According to ML-r2SCAN, amorphous In63Si23Sn14 oxide (remark: a learned potential made the glass) has a static dielectric constant of 12.9.

At the ML-r2SCAN level, monoclinic Li4Lu(CO3)3F [Cc] shows an effective mass of electrons of 2.28 m_e.

At the ML-r2SCAN+rVV10 level, CeYSe3 [Pnma] (at 300 K) shows a phonon thermal conductivity of the isotopically pure crystal of 1.67 W m⁻¹ K⁻¹.

At the ML-r2SCAN+U, with HSE06's ε∞ level, triclinic BaCr2(P2O7)2 [P-1] shows an εs of 7.3.

At the ML-r2SCAN+U level, the (01-15) facet of rhombohedral NaRb3Cu12O8 [R-3m] shows an ionisation energy of 3.80 eV.

At the ML-r2SCAN+rVV10 with HSE06 band edges level, I41md TaP(001) on I-42d CuAlTe2(110) (remark: this method failed a lab check) shows an n-type barrier height of 1.36 eV.

According to ML-r2SCAN+rVV10, non-crystalline tin-germanium-antimony-sulfur (13 at.% Sn, 21 at.% Ge, 37 at.% Sb and 29 at.% S) (remark: a learned potential made the glass) has a per-atom formation energy of -0.07 eV atom⁻¹.

According to ML-r2SCAN, monoclinic FeSb(PO4)2 [P2_1/m] (300 K) has a phonon thermal conductivity of the isotopically pure crystal of 3.6 W m⁻¹ K⁻¹.